Learned estimates of DFT results for known or invented materials.

formula; method; remark; dielectric constant κ (static)
amorphous 45.5Y2O3–37.4ZrO2–17.1Ta2O5 (mol%); ML-DFT-r2SCAN; a learned potential made the glass; 20.7
amorphous 49.3Sc2O3–50.7HfO2 (mol%); ML-DFT-r2SCAN; a learned potential made the glass; 20.2
amorphous 61.8ZnO–21.2Ga2O3–17HfO2 (mol%); ML-DFT-r2SCAN; a learned potential made the glass; 13.6
amorphous As53Te35Se12; ML-DFT-r2SCAN; a learned potential made the glass; 20.4
amorphous Si84Al10Cu6 oxide; ML-DFT-r2SCAN; a learned potential made the glass; 4.21
amorphous 61.1SiO2–20.8Al2O3–18.1B2O3 (mol%); ML-DFT-r2SCAN; a learned potential made the glass; 4.55
amorphous Si89Mo11 oxynitride with 28% N; ML-DFT-r2SCAN; a learned potential made the glass; 6.02
amorphous Sb47In29Ga24 oxide; ML-DFT-r2SCAN; a learned potential made the glass; 14.3
amorphous V58Lu34Si8 oxynitride with 45% N; ML-DFT-r2SCAN; a learned potential made the glass; 20.5
amorphous N72P20W8 oxide; ML-DFT-r2SCAN; a learned potential made the glass; 7.9
amorphous Te0.6Sr0.4O0.974N0.417; ML-DFT-r2SCAN; a learned potential made the glass; 15.0
amorphous Ge12P20Te68; ML-DFT-r2SCAN; a learned potential made the glass; 28.0
amorphous Si88Sr12 oxide; ML-DFT-r2SCAN; a learned potential made the glass; 5.09
amorphous 97.4ZrO2-2.6Bi2O3 (mol%); ML-DFT-r2SCAN; a learned potential made the glass; 24.7
amorphous Ta23Sb77; ML-DFT-r2SCAN; a learned potential made the glass; 25.6
amorphous As44Ge15Se32Te9; ML-DFT-r2SCAN; a learned potential made the glass; 13.1
amorphous Si0.89Ca0.11O1.569N0.214; ML-DFT-r2SCAN; a learned potential made the glass; 5.37
amorphous Sb14Se86; ML-DFT-r2SCAN; a learned potential made the glass; 13.2
amorphous Hf0.75Al0.21Sr0.04O0.571N0.856; ML-DFT-r2SCAN; a learned potential made the glass; 21.7
amorphous 31.6Ga2O3–50SnO2–18.4ZnO (mol%); ML-DFT-r2SCAN; a learned potential made the glass; 13.3
amorphous Zn64Ga31W5 oxide; ML-DFT-r2SCAN; a learned potential made the glass; 12.9
amorphous Zr41Si26Ge19Cu14 oxide; ML-DFT-r2SCAN; a learned potential made the glass; 12.0
amorphous Ta58Hf24W18 oxide; ML-DFT-r2SCAN; a learned potential made the glass; 16.1
amorphous Ge20Sn10Sb64Lu6; ML-DFT-r2SCAN; a learned potential made the glass; 34.4
amorphous Si40Sb4Se24Te32; ML-DFT-r2SCAN; a learned potential made the glass; 9.8
amorphous Zr0.78Al0.12Hf0.1O1.559N0.254; ML-DFT-r2SCAN; a learned potential made the glass; 23.6
amorphous Sn50Mg30Si12W8 oxide; ML-DFT-r2SCAN; a learned potential made the glass; 12.3
amorphous 65.8SnO2–22.1Al2O3–12.1In2O3 (mol%); ML-DFT-r2SCAN; a learned potential made the glass; 13.2
amorphous Co78Si22 oxide; ML-DFT-r2SCAN; a learned potential made the glass; 10.5
amorphous Si0.82Sr0.18O0.345N0.983; ML-DFT-r2SCAN; a learned potential made the glass; 9.3
amorphous 74.7SiO2–24.2HfO2–1P2O5 (mol%); ML-DFT-r2SCAN; a learned potential made the glass; 5.69
amorphous Si54B46 oxynitride with 14% N; ML-DFT-r2SCAN; a learned potential made the glass; 3.98